# Machine-learning estimates for known or invented materials

When hexagonal Sc5BSb3 [P6_3/mcm, No. 193] is calculated with ML-r²SCAN, the bulk modulus is 83 GPa.
We ran ML-r²SCAN on rhombohedral Sr2CaZn9 [R-3m, No. 166] and found that its bulk modulus is 55 GPa.
When hexagonal PtIn2Te5 [P6_3mc, No. 186] is calculated with ML-r²SCAN, the bulk modulus is 25 GPa.
We ran ML-r2SCAN+rVV10 on orthorhombic La8P3Te4S [Cccm, No. 66] and found that its bulk modulus is 67 GPa.
When triclinic RbCdSe2S2 [P-1, No. 2] is calculated with ML-r2SCAN+rVV10, the bulk modulus is 19 GPa.
We ran ML-r²SCAN on tetragonal AgGa2O4 [I-42d, No. 122] and found that its bulk modulus is 118 GPa.
When ReMnB4 [Pmmn] is calculated with ML-r²SCAN, the bulk modulus is 292 GPa.
When tetragonal LaIrSn5 [P4/mmm, No. 123] is calculated with ML-r²SCAN, the bulk modulus is 77 GPa.